Neural-network predictions for materials that may not exist (not calculations):

When Mg on Y's site in LaY7O12 in C2/c is calculated with ML-DD-RSH-CAM (remark: further charges may be stable), the transition level above valence band (0/-1) is 2.10 eV.
When amorphous Sn$_{0.91}$Hf$_{0.09}$O$_{2}$ is calculated with ML-r²SCAN+rVV10 (remark: a learned potential made the glass), the formation energy is -1.90 eV/atom.
When NaBa2LaTi4O12 in Cm is calculated with ML-r2SCAN, the shear modulus is 66 GPa.
We ran ML-HSE06+SOC on InP$_{0.875}$As$_{0.125}$/InP$_{0.5625}$As$_{0.4375}$ on InP(001) (remark: this method failed a lab check) and found that its electron barrier from the first layer into the second is -0.15 eV.
When P incorporated on the N sublattice in N$_{2}$ScY in Fd$\bar{3}$m, No. 227 is calculated with ML-r²SCAN with HSE06 band edges (remark: further charges may be stable), the transition level above valence band (0/-1) is 1.38 eV.
We ran ML-r²SCAN+rVV10 with HSE06 band edges on La(111) on MgWO4(010) (wolframite structure) and found that its electron barrier is 0.51 eV.
When amorphous Ti$_{0.43}$Zr$_{0.42}$Pb$_{0.15}$O$_{1.85}$ is calculated with ML-r²SCAN+rVV10 (remark: a learned potential made the glass), the formation energy is -3.27 eV/atom.
We ran ML-r²SCAN with HSE06 band edges on ScAu on 6H-SiC(000-1) (remark: this method failed a lab check) and found that its electron barrier is 1.19 eV.
When NaOPaS$_{2}$ in Cmcm, No. 63 is calculated with ML-r2SCAN, the shear modulus is 26.6 GPa.
We ran ML-r²SCAN+rVV10 with HSE06 band edges on CuAu(101) in contact with ZnO(10$\bar{1}$0) (wurtzite structure) and found that its electron barrier is 0.45 eV.
When YH2 on 3C-SiC(110) is calculated with ML-r²SCAN with HSE06 band edges (remark: this method failed a lab check), the electron barrier is 0.67 eV.
When KSb$_{0.75}$Ta$_{0.25}$O$_{3}$/PbTiO$_{3}$ on BaSn$_{0.25}$Ti$_{0.75}$O$_{3}$(001) is calculated with an ML model of a dielectric-dependent hybrid+SOC (remark: this method failed a lab check), the hole barrier from the first layer into the second is -1.58 eV.
When amorphous Sc$_{0.55}$Mg$_{0.34}$La$_{0.11}$O$_{x}$N$_{y}$ (N/(N+O) = 0.32) is calculated with ML-r2SCAN (remark: a learned potential made the glass), the estimated gap with tail states is 2.62 eV.
We ran ML-HSE06 on a learned potential's paths on Ag diffusion via vacancies in Ag$_{2}$MgSe$_{4}$Si in Pmn2$_{1}$, No. 31 (ion charge: 1, path: the easiest) and found that its migration barrier is 0.47 eV.
When AlSb$_{0.5}$P$_{0.5}$/CdS on InP(001) is calculated with ML-HSE06+SOC (remark: this method failed a lab check), the electron barrier from the first layer into the second is -0.75 eV.
When Sr$_{3}$(VO$_{4}$)$_{2}$·2H$_{2}$O in C2/c, No. 15 is calculated with ML-HSE06, the electronic permittivity is 3.01.
We ran ML-r2SCAN on the (1 1 2) surface plane of InMg$_{2}$Sc in P4/mmm, No. 123 and found that its surface energy is 1.01 J/m².
When ZnS$_{0.25}$Se$_{0.125}$Te$_{0.625}$/GaSb$_{0.8125}$As$_{0.1875}$ on InP(001) is calculated with ML-HSE06+SOC (remark: this method failed a lab check), the hole barrier from the first layer into the second is -1.01 eV.
We ran ML-r²SCAN+rVV10 on amorphous Si$_{0.63}$Ca$_{0.37}$O$_{x}$N$_{y}$ (N/(N+O) = 0.5) (remark: a learned potential made the glass) and found that its Young's modulus is 116 GPa.
We ran ML-r2SCAN on MoIr on amorphous HfO2 (remark: a learned potential made the glass; this method failed a lab check) and found that its effective work function is 4.21 eV.
We ran ML-HSE06 on PdCu3N in Pm-3m and found that its estimated band gap is 0.00 eV.
We ran ML-r²SCAN+rVV10 with HSE06 band edges on Co(0001) in contact with ThO$_{2}$(110) (fluorite structure) and found that its electron barrier is 2.95 eV.
We ran ML-r²SCAN+D3 on amorphous As18Si17Te56Se9 (remark: a learned potential made the glass) and found that its formation energy is 0.02 eV/atom.
We ran ML-r²SCAN+D4 on AlCoFeLi$_{2}$S$_{5}$ in P1, No. 1 and found that its estimated band gap is 0.75 eV.